Values estimated by a neural network for possibly hypothetical materials:

| formula | space group | system | functional | remark | result |
|---|---|---|---|---|---|
| tetragonal Sr11H12O6 | No. 82 | - | ML-DFT-HSE06 | - | estimated band gap E_g 4.42 eV |
| triclinic Li6Ge2O7 | No. 2 | (122) face | ML-DFT-r2SCAN | - | E_surf 0.72 J/m2 |
| graphite/1L TiS3 contact | - | - | ML-r2SCAN+rVV10 with HSE06 band edges | this method failed a lab check | n-SBH 0.30 eV |
| interface of SiGe (56.25% Ge) with Si0.125Ge0.75Sn0.125, (001) orientation, at the in-plane lattice constant of Si0.5Ge0.5 | - | - | ML-HSE06+SOC | this method failed a lab check | VBO (first layer relative to the second layer) -0.60 eV |
| rhombohedral CaZrN2 | No. 166 | carriers: holes | ML-HSE06 with spin-orbit coupling where it matters, averaged at 300 K, over all directions | - | direction-averaged hole mass from HSE06 0.53 m_0 |
| Hf3Al3C5 (0001) [P63/mmc]/MgSiAs2 (100) [I-42d] interface, coincidence cell 4 | - | - | ML-r2SCAN+rVV10 with HSE06 band edges | this method failed a lab check | n-SBH 0.96 eV |
| Immm Rb2PtS2(001) on Fm-3m ErSb(100) | - | - | ML-r2SCAN+rVV10 | this method failed a lab check | separation work 0.35 J/m2 |
| interface of Si0.34375Ge0.5625Sn0.09375 with Si, (110) orientation, at the in-plane lattice constant of Ge | - | - | ML-HSE06+SOC | this method failed a lab check | VBO (first layer relative to the second layer) 0.46 eV |
| tetragonal ordered LaMg0.5Zn1.5Cu2 | No. 115 | - | ML-DFT-r2SCAN | - | Drude plasma energy ħΩ_p 4.41 eV |
| hexagonal Ca6Ta7N14 | No. 176 | (10-10) face | ML-DFT-r2SCAN | - | E_surf 1.29 J/m2 |
| Pt3Ga on O-terminated diamond (110) | - | - | ML-r2SCAN with HSE06 band edges | this method failed a lab check | n-SBH 3.28 eV |
| cubic Mn3V24Ge4Sb | No. 221 | (110) face | ML-DFT-r2SCAN | - | E_surf 2.50 J/m2 |
| amorphous Ge95Sc5 oxide | - | - | ML-DFT-r2SCAN | a learned potential made the glass | formation energy per atom (ΔE_f) -2.15 eV atom⁻¹ |
| trigonal Zr2TiAu | No. 147 | - | ML-DFT-r2SCAN | - | estimated band gap E_g 0.00 eV |
| monoclinic Ca2Mg3Au2Al | No. 8 | - | ML-DFT-r2SCAN | - | estimated band gap E_g 0.00 eV |
| GaAlAs2 | I-42d | S on As's site | ML-DFT-HSE06 | further charges may be stable | transition level ε(0/-) measured from the VBM 1.95 eV |